## BaPdGe in I4mm, (110) surface
ML-RPBE results
ΔE_ads(CO) at the RPBE level: -1.0 eV

## PbRb2Te3O12 in No. 166, (11-20) surface
an ML model of the study of adsorption in HSE06+D4 (starting from r2SCAN's structures) results
adsorption energy E_ads of NH2 calculated using HSE06 with the D4 dispersion correction: -0.2 eV

## SnCr5 in No. 12, (11-2) surface
an ML model of the study of adsorption in HSE06 (starting from r2SCAN's structures) results
HSE06 ΔE_ads(H): -0.9 eV

## In2ZnRh in No. 136, (001) surface
an ML model of the study of adsorption in HSE06 (starting from r2SCAN+rVV10's structures) results
HSE06 ΔE_ads(S): -1.0 eV

## SnLa2Te5 in No. 55, (041) surface
ML-RPBE results
E_ad of H using RPBE: 0.3 eV

## Ti3C2N in Immm, (010) surface
ML-DFT (r2SCAN) results
energy of adsorption of CO (r²SCAN meta-GGA): -1.0 eV

## Sn4Au2Sr3 in No. 12, (001) surface
ML-DFT (r2SCAN) results
hydrogen adsorption energy calculated with the r²SCAN functional: -0.2 eV

## LaSc12C6N5 in No. 164, (01-11) surface
ML-RPBE results
E_ad of Cl using RPBE: -2.3 eV